Approximate values from a learned model for possibly hypothetical materials

[ML-r2SCAN+rVV10 with HSE06 band edges] MoTe2 monolayer contacted by CoSi2 (110) (remark: this method failed a lab check): electron barrier = 0.6 eV
[ML-r2SCAN+U] GaRh2V3O12 (01-2) (space group No. 2), from the bulk band edges: ionization energy = 6.8 eV